A fitted model's guesses for materials that may not exist (not simulated directly)

[ML-r2SCAN+rVV10] Sb(0001) bonded to SrF2(111) (fluorite type) (remark: this method failed a lab check): contact angle θ = 107 deg
[ML-r2SCAN+rVV10] CuAu(101) bonded to YOF(0001) (rhombohedral oxyfluoride type) (remark: this method failed a lab check): contact angle θ = 132 deg
[ML-r2SCAN+rVV10] Tl(0001) bonded to Pt2Si(112) (ThH2 type) (remark: this method failed a lab check): contact angle θ = 0 deg
[ML-r2SCAN+rVV10] Ce(111) bonded to BN(110) (zinc blende structure) (remark: this method failed a lab check): contact angle θ = 63 deg
[ML-r2SCAN+rVV10] Rh(001) bonded to CoSi(001) (FeSi type) (remark: this method failed a lab check): contact angle θ = 56 deg
[ML-r2SCAN+rVV10] Au(001) bonded to Pd2Si(0001) (Fe2P type) (remark: this method failed a lab check): contact angle θ = 34 deg
[ML-r2SCAN+rVV10] Re(0001) bonded to TiSi-terminated Ti5Si3(10−11) (Mn5Si3 type) (remark: this method failed a lab check): contact angle θ = 71 deg
[ML-r2SCAN+rVV10] Ni(111) bonded to V-terminated V3Si(001) (A15 type) (remark: this method failed a lab check): contact angle θ = 27 deg